{"formula": "glassy Zr₀.₄₅Y₀.₂₃Au₀.₁₄B₀.₁₈", "xc": "ML-r2SCAN", "remark": "a learned potential made the glass", "mean coordination": 11.5}
{"formula": "C-H glass (22 at.% H, balance C, mass density 2.189 g cm⁻³)", "xc": "ML-r²SCAN+rVV10", "remark": "a learned potential made the glass; the potential biases the coordination", "mean coordination": 3.2}
{"formula": "amorphous Co62Ta28Hf10", "xc": "ML-r2SCAN", "remark": "a learned potential made the glass", "mean coordination": 12.4}
{"formula": "amorphous Fe25Co54B21", "xc": "ML-r2SCAN", "remark": "a learned potential made the glass", "mean coordination": 12.2}
{"formula": "Ge₀.₁Sb₀.₁₅Te₀.₇₅ glass", "xc": "ML-r²SCAN+rVV10", "remark": "a learned potential made the glass", "mean coordination": 2.5}
{"formula": "glassy Co₀.₄₆Fe₀.₃B₀.₂₁C₀.₀₃", "xc": "ML-r2SCAN", "remark": "a learned potential made the glass", "mean coordination": 12.1}
{"formula": "Ni₀.₃₁Si₀.₆₉ glass", "xc": "ML-r2SCAN", "remark": "a learned potential made the glass", "mean coordination": 8.5}
{"formula": "Ge₀.₀₉Si₀.₁Se₀.₇S₀.₁₁ glass", "xc": "ML-r²SCAN+rVV10", "remark": "a learned potential made the glass", "mean coordination": 2.4}
{"formula": "amorphous Fe35Ir27Al28B10", "xc": "ML-r2SCAN", "remark": "a learned potential made the glass", "mean coordination": 11.7}
{"formula": "glassy Co₀.₅₂Zr₀.₀₉As₀.₀₈P₀.₃₁", "xc": "ML-r2SCAN", "remark": "a learned potential made the glass", "mean coordination": 10.2}
{"formula": "glassy Fe₀.₅₄Zr₀.₀₉B₀.₃₇", "xc": "ML-r2SCAN", "remark": "a learned potential made the glass", "mean coordination": 11.5}
{"formula": "In₀.₀₇Si₀.₃₉As₀.₅₄ glass", "xc": "ML-r²SCAN+rVV10", "remark": "a learned potential made the glass", "mean coordination": 3.7}
{"formula": "amorphous Bi48H34N11Co7 at 1.971 g/cm³", "xc": "ML-r²SCAN+rVV10", "remark": "a learned potential made the glass; the potential biases the coordination", "mean coordination": 3.8}
{"formula": "Ge₀.₁As₀.₁Te₀.₄₃Se₀.₃₇ glass", "xc": "ML-r²SCAN+rVV10", "remark": "a learned potential made the glass", "mean coordination": 2.4}
{"formula": "Ge₀.₀₄As₀.₂₂Se₀.₇₄ glass", "xc": "ML-r²SCAN+rVV10", "remark": "a learned potential made the glass", "mean coordination": 2.3}
{"formula": "Ge₀.₁₈Sb₀.₄₆Te₀.₃₆ glass", "xc": "ML-r²SCAN+rVV10", "remark": "a learned potential made the glass", "mean coordination": 2.9}
{"formula": "Hf₀.₁₁B₀.₀₇C₀.₇₂N₀.₁ glass (mass density 3.048 g cm⁻³)", "xc": "ML-r²SCAN+rVV10", "remark": "a learned potential made the glass; the potential biases the coordination", "mean coordination": 3.8}
{"formula": "Ge₀.₂₃Te₀.₂₃Se₀.₅₄ glass", "xc": "ML-r²SCAN+rVV10", "remark": "a learned potential made the glass", "mean coordination": 2.5}
{"formula": "amorphous Fe63B15Mo22", "xc": "ML-r2SCAN", "remark": "a learned potential made the glass", "mean coordination": 12.3}
{"formula": "Si₀.₃As₀.₂₄Te₀.₄₆ glass", "xc": "ML-r²SCAN+rVV10", "remark": "a learned potential made the glass", "mean coordination": 2.8}
{"formula": "glassy Zr₀.₇₈Ta₀.₂₂", "xc": "ML-r2SCAN", "remark": "a learned potential made the glass", "mean coordination": 12.4}
{"formula": "amorphous Ir61Hf39", "xc": "ML-r2SCAN", "remark": "a learned potential made the glass", "mean coordination": 11.8}
{"formula": "glassy Zr₀.₆₄Ga₀.₃₆", "xc": "ML-r2SCAN", "remark": "a learned potential made the glass", "mean coordination": 11.8}
{"formula": "glassy Fe₀.₆₂Hf₀.₂₇Ga₀.₁₁", "xc": "ML-r2SCAN", "remark": "a learned potential made the glass", "mean coordination": 12.3}
{"formula": "amorphous B71N29 at 3.126 g/cm³", "xc": "ML-r²SCAN+rVV10", "remark": "a learned potential made the glass; the potential biases the coordination", "mean coordination": 4.8}
{"formula": "glassy Fe₀.₄₃Cu₀.₂Al₀.₂Ta₀.₁₇", "xc": "ML-r2SCAN", "remark": "a learned potential made the glass", "mean coordination": 12.5}
{"formula": "amorphous Sb62Te38", "xc": "ML-r²SCAN+rVV10", "remark": "a learned potential made the glass", "mean coordination": 2.8}
{"formula": "Ga₀.₂Ge₀.₁₁Si₀.₃₇Se₀.₃₂ glass", "xc": "ML-r²SCAN+rVV10", "remark": "a learned potential made the glass", "mean coordination": 3.5}
{"formula": "Al₀.₁₂Si₀.₁₉C₀.₄H₀.₂₉ glass (mass density 2.327 g cm⁻³)", "xc": "ML-r²SCAN+rVV10", "remark": "a learned potential made the glass; the potential biases the coordination", "mean coordination": 4.0}
{"formula": "Ge₀.₁₁Si₀.₁₆As₀.₂₇Se₀.₄₆ glass", "xc": "ML-r²SCAN+rVV10", "remark": "a learned potential made the glass", "mean coordination": 2.8}
{"formula": "Ta₀.₄Cu₀.₃₅N₀.₂₅ glass", "xc": "ML-r2SCAN", "remark": "a learned potential made the glass", "mean coordination": 10.1}
{"formula": "amorphous Co80Te20", "xc": "ML-r2SCAN", "remark": "a learned potential made the glass", "mean coordination": 10.6}